Eu(IO4)3 in P63/m / ML-PBEsol+U / εs 9.6
In0.875Al0.125As0.5625P0.4375/InxAl1−xAs (x = 0.6875) heterostructure grown on GaSb(001) / ML-HSE06+SOC (remark: this method failed a lab check) / conduction band offset ΔEc (positive if lower in In0.875Al0.125As0.5625P0.4375) 0.04 eV